YPt4Al intermetallic (space group Cmmm) by ML-DFT (r2SCAN) -> ε_2 at 1 eV excluding the intraband (Drude) term 38.9
Y2CoAsZn4 (space group Amm2) by ML-DFT (r2SCAN) -> ε_2 at 1 eV excluding the intraband (Drude) term 26.3
CuBiS (copper bismuth sulfide) (space group P2_13) by ML-DFT (r2SCAN) -> ε_2 at 1 eV excluding the intraband (Drude) term 30.2
Sr2Cu4InSi3 (space group P-4m2) by ML-DFT (r2SCAN) -> ε_2 at 1 eV excluding the intraband (Drude) term 18.7
Zr2NbB6 (space group P6/mmm) by ML-DFT (r2SCAN) -> ε_2 at 1 eV excluding the intraband (Drude) term 19.6
Ba4Pt3Al intermetallic (space group Pmm2) by ML-DFT (r2SCAN) -> ε_2 at 1 eV excluding the intraband (Drude) term 17.9
Y5Cu3Ni5Sn2Au5 (space group F-43m) by ML-DFT (r2SCAN) -> ε_2 at 1 eV excluding the intraband (Drude) term 35.5
AlMo2W3 (space group Cmmm) by ML-DFT (r2SCAN) -> ε_2 at 1 eV excluding the intraband (Drude) term 40.7
Mg2Ag9Al4 intermetallic (space group P-3m1) by ML-DFT (r2SCAN) -> ε_2 at 1 eV excluding the intraband (Drude) term 10.3
YIn5Ga9Pt3Au6 (space group P-3m1) by ML-DFT (r2SCAN) -> ε_2 at 1 eV excluding the intraband (Drude) term 37.8
YMg2Au3 (space group P-3m1) by ML-DFT (r2SCAN) -> ε_2 at 1 eV excluding the intraband (Drude) term 38.5
LaSiGeIrOs (space group R3) by ML-DFT (r2SCAN) -> ε_2 at 1 eV excluding the intraband (Drude) term 20.2
MgZr6Ti2In3Co8 (space group P4/mbm) by ML-DFT (r2SCAN) -> ε_2 at 1 eV excluding the intraband (Drude) term 29.1
Sc4Pd2CuZn intermetallic (space group R-3m) by ML-DFT (r2SCAN) -> ε_2 at 1 eV excluding the intraband (Drude) term 11.9
NiZn10Ga2 intermetallic (space group Fmmm) by ML-DFT (r2SCAN) -> ε_2 at 1 eV excluding the intraband (Drude) term 68
In6IrAg5 (space group Cmmm) by ML-DFT (r2SCAN) -> ε_2 at 1 eV excluding the intraband (Drude) term 44.1
Sc5In2Ge2 (scandium indium germanide) (space group Cmce) by ML-DFT (r2SCAN) -> ε_2 at 1 eV excluding the intraband (Drude) term 32.4
Hf2PdGa intermetallic (space group P4/mmm) by ML-DFT (r2SCAN) -> ε_2 at 1 eV excluding the intraband (Drude) term 36.7
WMnSi (tungsten manganese silicide) (space group Pnma) by ML-DFT (r2SCAN) -> ε_2 at 1 eV excluding the intraband (Drude) term 39.3
Na2Tm3Co3IrPt15 (space group I-4m2) by ML-DFT (r2SCAN) -> ε_2 at 1 eV excluding the intraband (Drude) term 47.3
Sr2Ag4SnIn3 (space group P3m1) by ML-DFT (r2SCAN) -> ε_2 at 1 eV excluding the intraband (Drude) term 36.0
RhGaSi (space group P4/nmm) by ML-DFT (r2SCAN) -> ε_2 at 1 eV excluding the intraband (Drude) term 25.0
Y4As3Te (space group P6_3/mmc) by ML-r2SCAN+rVV10 -> ε_2 at 1 eV excluding the intraband (Drude) term 9.1
Cs2Y2Sb2As (space group I4/mmm) by ML-r2SCAN+rVV10 -> ε_2 at 1 eV excluding the intraband (Drude) term 2.65